Machine-learning estimates for known or invented materials:

ML-r2SCAN+U predicts that cubic Pa7SrO12 (space group Im-3, cubic) has a vibrational Helmholtz free energy at 100 K of 44.9 meV per atom. ML-DFT (r2SCAN) predicts that monoclinic Ag2NpRa2B6Se5S9 (space group C2/m, monoclinic) has a cohesive energy (E_coh) of 4.53 eV per atom. ML-r2SCAN+rVV10 with HSE06 band edges predicts that a P vacancy defect (Vac(P)) in cubic TlIn7P8 (space group F-43m, cubic) (in the growth environment that most promotes this defect) (remark: further charges may be stable) has a formation energy E_f of the defect with charge +1 for a Fermi level at the top of the valence band of 1.17 eV. ML-r2SCAN+U gives monoclinic WUKO6 (space group C2/m, monoclinic) (T = 300 K) a cutoff frequency for 90% of the phonon heat transport of 362 cm⁻¹. ML-hybrid DFT (HSE06) gives orthorhombic ZrGaScBeO6 (space group P212121, orthorhombic) a predicted smallest direct gap of 5.96 eV. ML-r2SCAN+rVV10 predicts that the Ru7B3(0001)/Ag2SiS3(10-1) interface has an interface dipole Δ of -0.44 eV. ML-DFT (r2SCAN) predicts that hexagonal GaTa2HfSi6N12 (space group P-62m, hexagonal) has a Young modulus of 166 GPa. ML-r2SCAN+U shifted to the HSE06 gap predicts that orthorhombic S3Cr2SbO9 (space group Ama2, orthorhombic) has a direct optical absorption onset E_onset at 1 μm⁻¹ of 3.07 eV. ML-DFT (r2SCAN) predicts that cubic Zn6Sc12Sr (space group Im-3, cubic) has a real part of the dielectric function at 633 nm of -4.3. ML-DFT (r2SCAN) predicts that rhombohedral OsLiSe3 (space group R3c, rhombohedral) has a gravimetric heat capacity at constant volume (298 K) of 0.266 J g⁻¹ K⁻¹. ML-r2SCAN+U+rVV10 gives trigonal MgTe2O6F2 (space group P-3, trigonal) (T = 300 K) a phonon thermal diffusivity Dph of 2.43 mm²/s. ML-r2SCAN+SOC predicts that orthorhombic SnBa2Se2S2 (space group Ama2, orthorhombic) has a r2SCAN+SOC band gap of 2.61 eV.